Predictions of a model fitted to DFT for real and hypothetical materials (not calculations).

1. cubic TaCu2Sb4Rh3 [I-43d]: ML-r2SCAN meta-GGA density 9.6 g/cm³
2. orthorhombic CsCaSb [Pnma]: ML-HSE06 hybrid DFT predicted least direct gap 2.29 eV
3. tetragonal Sr2Pt3AgPd4 [P-4m2]: ML-r2SCAN meta-GGA resistivity times mean free path along best axis 13.6 ×10⁻¹⁶ Ω m²
4. monoclinic Cs8Sn4I2Br3Cl13 [P21]: ML-r2SCAN+rVV10 cohesive energy with spin-orbit coupling 3.14 eV/atom
5. tetragonal AgZn2PO4 [I-42m]: ML-r2SCAN meta-GGA largest longitudinal e 0.39 C/m²
6. olivine-type LiLuSiO4, at a temperature of 300 K: ML-r2SCAN meta-GGA isochoric heat capacity 2.56 MJ/(m³ K)
7. hexagonal RaAl(LuO3)F2 [P-62c]: ML-r2SCAN shifted to the HSE06 gap refractive index at 589 nm (across c) 1.75
8. rhombohedral Cs2LiRh3F12 [R-3m]: ML-r2SCAN shifted to the HSE06 gap efficiency of an ideal solar cell 0.5 μm thick by direct absorption 1.4 %
9. monoclinic Ag3LaBi2S6 [C2/m]: ML-r2SCAN shifted to the HSE06 gap efficiency of an ideal solar cell 0.5 μm thick by direct absorption 11.4 %
10. orthorhombic TaRu3 [Pmmn]: ML-r2SCAN meta-GGA vibrational free energy (100 K) 26.4 meV/atom
11. CaCdHfS4 [P4122], at 300 K: ML-r2SCAN+rVV10 lattice thermal conductivity (c) 3.28 W/(m K)
12. monoclinic Mg3V2O8 [C2]: ML-r2SCAN meta-GGA isochoric specific heat at 298 K 0.777 J/(g K)